| compound | space group | case | method | remark | result |
|---|---|---|---|---|---|
| Zr<sub>0.55</sub>Hf<sub>0.25</sub>N<sub>0.12</sub>Cu<sub>0.08</sub> glass | - | - | ML-DFT-r2SCAN | a learned potential made the glass | formation energy E<sub>f</sub> -0.34 eV/atom |
| Cs2RbGaF6 | Fm-3m | - | ML-DFT-r2SCAN | - | bulk modulus 38.1 GPa |
| amorphous SiO2/HfO2 with an oxide layer of 75% W and 25% Li | - | - | ML-DFT-r2SCAN | a learned potential made the glass; this method failed a lab check; the HfO2 is largely crystalline | V<sub>t</sub> shift -0.494 V |
| LaTlZn<sub>2</sub>Te<sub>3</sub>S<sub>2</sub> | #29 | temperature: 300 | ML-DFT-r2SCAN | - | directionally averaged lattice thermal conductivity κ<sub>l</sub> at 300 K for a monoisotopic composition (Peierls–Boltzmann equation, r2SCAN) 0.82 W m-1 K-1 |
| Hf<sub>3</sub>TlO | #63 | - | ML-DFT-PBEsol | - | resistivity ρ at 300 K 50 μΩ cm |
| (02-21) PtAu surface | #160 | - | ML-DFT-r2SCAN | - | ΔE_CO* (r2SCAN) -1.91 eV |
| amorphous As53Te37Sb10 | - | - | ML-r2SCAN with HSE06's shift | a learned potential made the glass; this method failed a lab check | estimated Tauc gap 0.61 eV |
| Cu<sub>2</sub>ReF<sub>6</sub> | #2 | - | ML-r2SCAN+rVV10 | - | E<sub>f</sub> -1.82 eV/atom |
| Li<sub>3</sub>Y<sub>7</sub>Ir<sub>6</sub>Pt<sub>3</sub>N<sub>9</sub> | #221 | - | ML-DFT-r2SCAN | - | modulus of elasticity in shear 92 GPa |
| amorphous SiO2/HfO2 with an oxide layer of 75% Dy and 25% Zr | - | - | ML-DFT-r2SCAN | a learned potential made the glass; this method failed a lab check; the HfO2 is largely crystalline | V<sub>t</sub> shift -0.311 V |
| BaAgP3S9 | P212121 | - | ML-DFT-r2SCAN | without LO-TO splitting | highest Γ-point phonon frequency 625 1/cm |
| (211) Mg<sub>8</sub>Sn surface | #139 | - | ML-DFT-r2SCAN | - | workfunction 3.71 eV |
| Al<sub>0.76</sub>Zr<sub>0.12</sub>Ca<sub>0.12</sub>O<sub>x</sub> glass | - | - | ML-r2SCAN with HSE06's shift | a learned potential made the glass; this method failed a lab check | estimated Tauc gap 5.70 eV |
| gallium nitride (10-10)–cobalt distannide interface | - | - | ML-DFT-r2SCAN | - | specific interfacial energy 1.40 J m⁻² |
| GaAsSb (12.5% Sb)/AlAsP (75% P) heterojunction grown on MgS(110) | - | - | ML-HSE06 + SOC | this method failed a lab check | CBO (AlAs<sub>0.25</sub>P<sub>0.75</sub> relative to GaAs<sub>0.875</sub>Sb<sub>0.125</sub>) -0.15 eV |
| S<sub>0.48</sub>Si<sub>0.35</sub>Te<sub>0.11</sub>Ge<sub>0.06</sub> glass | - | - | an ML model of a learned potential | - | density (d) 2.25 g cm⁻³ |